Approximate values: calculated results with some random noise added.

At the approximate r2SCAN level, the substitutional impurity energy on the germanium site in the bulk region of Si₀.₅Ge₀.₅, referenced to the principal interface site for Pb replacing Ge or Si at the interface between Si₀.₅Ge₀.₅ and the Si(110) substrate (1.19×10¹⁴ per cm²) (remark: the alloy is an ordered stand-in) is about 0.06 eV.
Q: What is the approximate HSE06 binding energy E_b for E_F at the CBM (positive = bound) for Fᵢ-Si(Zr) in baddeleyite (ZrO₂) (remark: some electrons of Si_Zr–F_i(-3) may be the host's own; Si_Zr–F_i can rearrange into a lower defect; some electrons of Si_Zr(-2) may be the host's own; F_i can rearrange into a lower defect)? A: -0.03 eV.
Note on Zn(Ga)-N(O) in monoclinic Ga₂O₃ (remark: N_O–Zn_Ga(+1) is lower with its parts further apart; N_O–Zn_Ga(+1) has rearranged away from the named sites; the host may rearrange around N_O–Zn_Ga(+1)): binding energy E_b for N(O)•• + Zn(Ga)′ ⇌ (N(O)–Zn(Ga))• (positive = bound) with approximate r2SCAN is about 0.95 eV.
The table lists the approximate HSE06 (+2/+1) defect level below the bottom of the conduction band for Oᵢ-C(Al) in alpha-Al₂O₃ as 6.4 eV.
Turning to Hᵢ-Vac(Ga) in InGaZnO₄ (P2/m, an ordered alloy) (remark: the host may rearrange around v_Ga–H_i(0); the host may rearrange around v_Ga(0); v_Ga can rearrange into a lower defect), the approximate HSE06 binding energy E_b for neutral defects (positive = bound) amounts to 2.95 eV.
Entry for cadmium sitting on aluminum or gallium sites where the AlN layer meets the underlying GaN(0001) (2.85×10¹⁴ per cm²): approximate HSE06 segregation energy E_seg from the AlN interior = about -0.1 eV.
Approximate PBE0 predicts the binding energy E_b for N(O)•• + Si(Sc)• ⇌ (N(O)–Si(Sc))••• (positive = bound) for Si(Sc)-N(O) in cubic Sc₂O₃ (Ia3̄) to be about 0.87 eV.
With approximate r2SCAN+rVV10 with HSE06 band edges, the valence band offset ΔE_v (positive if lower in the top layer) for CdBr2 on HfS2 (remark: this method failed a lab check: barrier for holes) is 1.22 eV.
If you need the formation energy ΔE_f per vacancy for vacancy-mediated Cu diffusion on the W sublattice in W (Im3̄m, bcc), approximate r2SCAN gives about 3.54 eV.
For a MoSi₂N₄/W₀.₅Mo₀.₅Se₂ van der Waals heterostructure (remark: this method failed a lab check: barrier for holes), the valence band offset ΔE_v (positive if lower in the top layer) expected from approximate r2SCAN+rVV10 with HSE06 band edges is 0.56 eV.
For reference, the approximate HSE06 + spin-orbit coupling valence band offset ΔE_v (positive if lower in the second layer) for Al0.9375Ga0.0625N/Al0.1875Ga0.8125N on GaN(0001) (remark: this method failed a lab check: barrier for holes) is -0.2 eV.
